{"formula": "Hf3O4H4 (001) surface", "sg": "P-1", "xc": "ML-r2SCAN+U", "VBM depth below vacuum [eV]": 5.57}
{"formula": "sodium yttrium sulfide (NaYS2)", "sg": "R-3m", "case": "(0001) surface", "xc": "ML-r2SCAN+rVV10", "VBM depth below vacuum [eV]": 3.60}
{"formula": "SrCaF4 (010) surface", "sg": "P2_1/c", "xc": "ML-r2SCAN meta-GGA", "VBM depth below vacuum [eV]": 8.29}
{"formula": "NiP2O6", "sg": "P21/c", "case": "(11-1) surface", "xc": "ML-r2SCAN+U", "VBM depth below vacuum [eV]": 8.24}
{"formula": "LiBa3SbO6 (10-14) surface", "sg": "R-3c", "xc": "ML-r2SCAN meta-GGA", "VBM depth below vacuum [eV]": 3.73}
{"formula": "arsenic pentachloride (AsCl5)", "sg": "P4/nmm", "case": "(102) surface", "xc": "ML-r2SCAN+rVV10", "VBM depth below vacuum [eV]": 7.36}
{"formula": "Tl2Mg(CO3)2 (0001) surface", "sg": "R-3", "xc": "ML-r2SCAN+rVV10", "VBM depth below vacuum [eV]": 5.41}
{"formula": "Li11Ti5O16", "sg": "P-1", "case": "(1-10) surface", "xc": "ML-r2SCAN meta-GGA", "VBM depth below vacuum [eV]": 5.80}
{"formula": "BaMg3GeN4 (20-1) surface", "sg": "Cm", "xc": "ML-r2SCAN+D4", "VBM depth below vacuum [eV]": 2.71}
{"formula": "Li3V2AgMo4O19 (010) surface", "sg": "Cmc2_1", "xc": "ML-r2SCAN meta-GGA", "VBM depth below vacuum [eV]": 7.09}
{"formula": "Ba8Pt7HfTe8O48 (2-1-12) surface", "sg": "P312", "xc": "ML-r2SCAN meta-GGA", "VBM depth below vacuum [eV]": 5.11}
{"formula": "Gd2TlGa2H5O10", "sg": "P-4", "case": "(102) surface", "xc": "ML-r2SCAN+rVV10", "VBM depth below vacuum [eV]": 5.96}
{"formula": "BaHf(PS4)2", "sg": "C2/m", "case": "(101) surface", "xc": "ML-r2SCAN meta-GGA", "VBM depth below vacuum [eV]": 6.25}
{"formula": "PbGaIO6 (0001) surface", "sg": "P312", "xc": "ML-r2SCAN+rVV10", "VBM depth below vacuum [eV]": 5.74}
{"formula": "magnesium silicon nitride (MgSiN2)", "sg": "Pna2_1", "case": "(100) surface", "xc": "ML-DFT-LDA", "VBM depth below vacuum [eV]": 4.99}
{"formula": "Sr4Ge2As2Pt2O9 (001) surface", "sg": "P2/c", "xc": "ML-r2SCAN meta-GGA", "VBM depth below vacuum [eV]": 3.88}
{"formula": "lead metaniobate (PbNb2O6)", "sg": "P-31m", "case": "(0001) surface", "xc": "ML-r2SCAN meta-GGA", "VBM depth below vacuum [eV]": 5.67}
{"formula": "AgZnF5 (110) surface", "sg": "Imma", "xc": "ML-r2SCAN meta-GGA", "VBM depth below vacuum [eV]": 8.79}
{"formula": "C8H13F2N3O3S", "sg": "P21", "case": "(101) surface", "xc": "ML-r2SCAN+rVV10", "VBM depth below vacuum [eV]": 5.89}
{"formula": "Ra5ZrTi4O15 (01-12) surface", "sg": "R-3m", "xc": "ML-r2SCAN+rVV10", "VBM depth below vacuum [eV]": 5.00}
{"formula": "CsRbPbS3", "sg": "P-1", "case": "(1-20) surface", "xc": "ML-r2SCAN meta-GGA", "VBM depth below vacuum [eV]": 4.81}
{"formula": "C16H13NO4 (2-10) surface", "sg": "P-1", "xc": "ML-r2SCAN meta-GGA", "VBM depth below vacuum [eV]": 5.50}
{"formula": "RbLuMnSe3 (010) surface", "sg": "Cmcm", "xc": "ML-r2SCAN+rVV10", "VBM depth below vacuum [eV]": 2.95}
{"formula": "Li6TlIrO6 (02-21) surface", "sg": "R-3m", "xc": "ML-r2SCAN meta-GGA", "VBM depth below vacuum [eV]": 3.32}